Surrogate-model predictions

ML-estimated HSE06 run on rutile germanium(IV) oxide, Ba_Ge–Y_Ge pair finished: complex binding energy (neutral pair from neutral constituents, positive means attraction) = 1.18 eV
ML-HSE06 run on rhombohedral yttrium oxide fluoride, Si hopping between interstitial positions, q = -2 finished: migration barrier = 1.58 eV
ML-estimated HSE06 run on diamond-cubic elemental silicon, V_Si-mediated Nb_Si diffusion, q = +2 finished: migration barrier = 2.03 eV
estimated HSE06 run on 3C-carborundum in F-43m, no. 216, C_Si–F_Si pair (remark: shallow levels aren't counted) finished: charge-state transition level (0/−1) referenced to the VBM = 2.02 eV
ML-r²SCAN run on bixbyite diindium trioxide, C hopping between interstitial positions, q = 0 finished: migration barrier = 1.93 eV
ML-r²SCAN run on zinc-blende boron monoarsenide, V_B-mediated Zr_B diffusion, q = 0 finished: migration barrier = 4.06 eV
surrogate HSE06 run on zinc-blende ZnTe, V_Zn-mediated Re_Zn diffusion, q = -1 finished: migration barrier = 1.75 eV
estimated HSE06 run on zinc-blende gallium monoarsenide, Si_Ga–Cr_i pair finished: complex binding energy (Fermi energy at the valence band edge, positive means attraction) = -0.39 eV
ML-estimated HSE06 run on wurtzite GaN in P63mc, Mg on Ga's site next to a vacancy of N (remark: shallow levels aren't counted) finished: charge-state transition level (+2/0) under the CBM = 2.43 eV
ML-predicted HSE06 run on low quartz (silicon(IV) oxide), Ga_O–Zr_Si pair finished: complex binding energy (Ga_O^{+1} + Zr_Si^{0} -> (Ga_O-Zr_Si)^{+1}, positive means attraction) = 1.15 eV
surrogate HSE06 run on anatase (titanium(IV) oxide), Ga_Ti–Ge_Ti pair (remark: shallow levels aren't counted) finished: charge-state transition level (+1/0) referenced to the VBM = 0.7 eV
surrogate HSE06 run on monoclinic HfO2 in P21/c, S on O's site next to interstitial C finished: complex binding energy (S_O^{+4} + C_i^{+4} -> (S_O-C_i)^{+8}, positive means attraction) = -2.36 eV
ML-estimated HSE06 run on sapphire (aluminum(III) oxide), Fe_Al–Na_Al pair finished: complex binding energy (Fermi energy at mid-gap, positive means attraction) = 0.33 eV
ML-HSE06 run on zinc-blende gallium(III) antimonide, P_Ga–F_i pair finished: complex binding energy (neutral pair from neutral constituents, positive means attraction) = 0.81 eV
ML-estimated r²SCAN run on fluorite-type calcium difluoride, Pd hopping between interstitial positions, q = +2 finished: migration barrier = 2.1 eV
surrogate r²SCAN run on bulk 2H-tungsten(IV) selenide, Sb hopping between interstitial positions, q = +1 finished: migration barrier = 1.16 eV
surrogate HSE06 run on ceria (ceric oxide), Zn_Ce–Fe_i pair (remark: shallow levels aren't counted) finished: charge-state transition level (+2/+1) referenced to the VBM = 1.21 eV
surrogate HSE06 run on ordered Hf0.5Zr0.5O2 in Pc, no. 7, W_Hf–C_i pair, chemically ordered alloy (remark: shallow levels aren't counted) finished: charge-state transition level (+6/+4) under the CBM = 3.11 eV
ML-predicted HSE06 run on boron nitride (BN) in F-43m, no. 216, Al_B–W_B pair (remark: shallow levels aren't counted) finished: charge-state transition level (0/−1) referenced to the VBM = 4.92 eV
surrogate HSE06 run on 2H-moly disulfide in P63/mmc, no. 194, C_Mo–Nb_Mo pair (remark: shallow levels aren't counted) finished: charge-state transition level (−1/−2) referenced to the VBM = 0.83 eV
ML-predicted HSE06 run on tungstenite (tungsten(IV) sulfide) in P63/mmc, no. 194, Na_W–H_i pair (remark: shallow levels aren't counted) finished: charge-state transition level (−1/−2) referenced to the VBM = 0.57 eV
surrogate HSE06 run on rhombohedral LaAlO3 in R-3c, Na on Al's site next to a vacancy of Al (remark: shallow levels aren't counted) finished: charge-state transition level (0/−1) referenced to the VBM = 1.13 eV
ML-r²SCAN run on orthorhombic disilicon dinitride oxide, Cr hopping between interstitial positions, q = +3 finished: migration barrier = 0.72 eV
estimated HSE06 run on A-lanthanum sesquioxide, N_O–Ta_La pair (remark: shallow levels aren't counted) finished: charge-state transition level (+5/+4) referenced to the VBM = 1.46 eV